Estimates for ideal, clean interfaces

| Crystal | Method | Remark | Result |
|---|---|---|---|
| KTbS₂(10-14) on a MoSe₂(0001) substrate | estimated r2SCAN+rVV10 | - | work per unit area to separate the interface into two free surfaces 0.29 J/m2 |
| Zr(0001) on a ZrPtGe(100) substrate | estimated r2SCAN+rVV10 | - | work per unit area to separate the interface into two free surfaces 3.85 J/m2 |
| interface between TiN(001) and ζ-Fe2N-structured Mo₂C(101) | estimated r2SCAN+rVV10 | this method has passed no lab check, and failed one on pairs that react | reversible work per unit area to separate the interface into two free surfaces 3.18 J/m2 |
| Pt(111) on a Ca(110) substrate | estimated r2SCAN+rVV10 | - | work per unit area to separate the interface into two free surfaces 3.88 J/m2 |
| Y(0001) on ZrSi(111) (FeB structure) | estimated r2SCAN+rVV10 | this method has passed no lab check, and failed one on pairs that react | reversible work per unit area to separate the interface into two free surfaces 2.58 J/m2 |
| Gd₂BiO₂(001) on a TiNiSn(100) substrate | estimated r2SCAN+rVV10 | this method failed a lab check: work of separation | work per unit area to separate the interface into two free surfaces 2.24 J/m2 |
| Sm₂O₂S(01-11) on a GeF₂(100) substrate | estimated r2SCAN+rVV10 | - | work per unit area to separate the interface into two free surfaces 0.75 J/m2 |
| La₂Pd₂O₅(100) on a TlInS₂(0001) substrate | estimated r2SCAN+rVV10 | - | work per unit area to separate the interface into two free surfaces 0.47 J/m2 |
| SrSn(111) on a BaPd(010) substrate | estimated r2SCAN+rVV10 | - | work per unit area to separate the interface into two free surfaces 0.79 J/m2 |
| P4/mmm NbIr(100) on Cmcm Sr2Ta2O7(010) | estimated r2SCAN+rVV10 | this method failed a lab check: work of separation | work per unit area to separate the interface into two free surfaces 2.28 J/m2 |
| Mo₃Ge(100) on a Ca₄Bi₂O(001) substrate | estimated r2SCAN+rVV10 | this method failed a lab check: work of separation | work per unit area to separate the interface into two free surfaces 1.71 J/m2 |
| HfC(100) on a NdPt₂(111) substrate | estimated r2SCAN+rVV10 | - | work per unit area to separate the interface into two free surfaces 2.54 J/m2 |
| Gd₂BiO₂(103) on a GeSe(100) substrate | estimated r2SCAN+rVV10 | this method failed a lab check: work of separation | work per unit area to separate the interface into two free surfaces 0.7 J/m2 |
| Cmcm KCuO2(010) on I-42d CuGaSe2(101) | estimated r2SCAN+rVV10 | - | work per unit area to separate the interface into two free surfaces 0.31 J/m2 |
| NbRu(111) on a FePt(001) substrate | estimated r2SCAN+rVV10 | - | work per unit area to separate the interface into two free surfaces 4.62 J/m2 |
| Co₂MnSi(211) on a K₃As(0001) substrate | estimated r2SCAN+rVV10 | this method failed a lab check: work of separation | work per unit area to separate the interface into two free surfaces 0.9 J/m2 |